Fm-3m Ir(100) on I-4 ZnAl2Te4(100)
functional: ML-r2SCAN+rVV10 with HSE06 band edges
remark: this method failed a lab check
Schottky barrier to the conduction band: 1.82 eV

Sr2Nb5O9(001)/Mg2NF(001) interface
functional: ML-r2SCAN+rVV10 with HSE06 band edges
remark: this method failed a lab check
Schottky barrier to the conduction band: 1.34 eV

Ni3C(01-12)/cubic CdS(111)A interface, lattice match 2
functional: ML-r2SCAN+rVV10 with HSE06 band edges
remark: this method failed a lab check
Schottky barrier to the conduction band: 0.39 eV

TaN(10-10) (P-6m2)/NaI(100) interface
functional: ML-r2SCAN+rVV10 with HSE06 band edges
remark: this method failed a lab check
Schottky barrier to the conduction band: 3.67 eV

LaNi2(110)/Ba2BiSbO6(11-20) interface
functional: ML-r2SCAN+rVV10 with HSE06 band edges
remark: this method failed a lab check
Schottky barrier to the conduction band: 0.60 eV

Fm-3m Rh(110) on P3121 BiPO4(10-10)
functional: ML-r2SCAN+rVV10 with HSE06 band edges
remark: this method failed a lab check
Schottky barrier to the conduction band: 2.11 eV

In(101)/SrCO3(101) interface
functional: ML-r2SCAN+rVV10 with HSE06 band edges
remark: this method failed a lab check
Schottky barrier to the conduction band: 2.65 eV

Nb(110)/trigonal La2O3(0001) interface
functional: ML-r2SCAN+rVV10 with HSE06 band edges
remark: this method failed a lab check
Schottky barrier to the conduction band: 1.17 eV

I4/mmm In(101) on P3121 B2O3(01-11)
functional: ML-r2SCAN+rVV10 with HSE06 band edges
remark: this method failed a lab check
Schottky barrier to the conduction band: 2.50 eV

P4/mmm CoPt(100) on P-3m1 SnS2(0001)
functional: ML-r2SCAN+rVV10 with HSE06 band edges
remark: this method failed a lab check
Schottky barrier to the conduction band: 0.60 eV

Cr2AlC(0001)/Sc2O2S(0001) interface
functional: ML-r2SCAN+rVV10 with HSE06 band edges
remark: this method failed a lab check
Schottky barrier to the conduction band: 0.83 eV

LaZn5(0001)/MgO(100) interface
functional: ML-r2SCAN+rVV10 with HSE06 band edges
remark: this method failed a lab check
Schottky barrier to the conduction band: 3.12 eV

P3121 IrGe4(0001) on C2/m HgCdO2(100)
functional: ML-r2SCAN+rVV10 with HSE06 band edges
remark: this method failed a lab check
Schottky barrier to the conduction band: 0.07 eV

ZrB2(11-20)/TiO2(100) (P4_2/mnm) interface
functional: ML-r2SCAN+rVV10 with HSE06 band edges
remark: this method failed a lab check
Schottky barrier to the conduction band: 0.55 eV

Pm-3m NbRh3(110) on Fm-3m RbF(100), fit 2
functional: ML-r2SCAN+rVV10 with HSE06 band edges
remark: this method failed a lab check
Schottky barrier to the conduction band: 1.14 eV

In(110)/PrScO3(101) interface, lattice match 3
functional: ML-r2SCAN+rVV10 with HSE06 band edges
remark: this method failed a lab check; 4f levels left out
Schottky barrier to the conduction band: 2.37 eV

Bi(01-15)/Ba2ZnBi2(010) interface
functional: ML-r2SCAN+rVV10 with HSE06 band edges
remark: this method failed a lab check
Schottky barrier to the conduction band: 0.27 eV

δ-NbN(100)/GaPO4(0001) interface
functional: ML-r2SCAN+rVV10 with HSE06 band edges
remark: this method failed a lab check
Schottky barrier to the conduction band: 1.97 eV

CuAl(11-2)/LaSb5O12(10-14) interface
functional: ML-r2SCAN+rVV10 with HSE06 band edges
remark: this method failed a lab check
Schottky barrier to the conduction band: 1.08 eV

Ta5B6(111)/CrCl3(0001) interface
functional: ML-r2SCAN+rVV10 with HSE06 band edges
remark: this method failed a lab check
Schottky barrier to the conduction band: 0.82 eV

ZrH2(101)/SnO(001) interface
functional: ML-r2SCAN+rVV10 with HSE06 band edges
remark: this method failed a lab check
Schottky barrier to the conduction band: -0.29 eV

Ni(100)/Si2N2O(110) interface
functional: ML-r2SCAN+rVV10 with HSE06 band edges
remark: this method failed a lab check
Schottky barrier to the conduction band: 3.99 eV

WC(10-10)/MgF2(101) interface
functional: ML-r2SCAN+rVV10 with HSE06 band edges
remark: this method failed a lab check
Schottky barrier to the conduction band: 4.34 eV

AuSn4(110)/AlAsO4(0001) interface
functional: ML-r2SCAN+rVV10 with HSE06 band edges
remark: this method failed a lab check
Schottky barrier to the conduction band: 1.49 eV

Ag(110)/SrV2O6(001) interface
functional: ML-r2SCAN+rVV10 with HSE06 band edges
remark: this method failed a lab check
Schottky barrier to the conduction band: 0.53 eV

P63/mmc Zn(0001) on P21/c HfO2(111)
functional: ML-r2SCAN+rVV10 with HSE06 band edges
remark: this method failed a lab check
Schottky barrier to the conduction band: 1.45 eV

YSi(111)/InF3(0001) interface
functional: ML-r2SCAN+rVV10 with HSE06 band edges
remark: this method failed a lab check
Schottky barrier to the conduction band: 0.01 eV

Hf(0001)/Cu2ZnSnSe4(100) interface
functional: ML-r2SCAN+rVV10 with HSE06 band edges
remark: this method failed a lab check
Schottky barrier to the conduction band: 0.12 eV

TmIn3(111)/AlN(11-20) interface
functional: ML-r2SCAN+rVV10 with HSE06 band edges
remark: this method failed a lab check; 4f levels left out
Schottky barrier to the conduction band: 2.53 eV

NiSb2(010)/BeS(110) interface
functional: ML-r2SCAN+rVV10 with HSE06 band edges
remark: this method failed a lab check
Schottky barrier to the conduction band: 1.81 eV

HfTe5(010)/CuAlSe2(101) interface, lattice match 3
functional: ML-r2SCAN+rVV10 with HSE06 band edges
remark: this method failed a lab check
Schottky barrier to the conduction band: 1.36 eV

Nb3Sn(110)/cubic ZnS(100) interface
functional: ML-r2SCAN+rVV10 with HSE06 band edges
remark: this method failed a lab check
Schottky barrier to the conduction band: 1.59 eV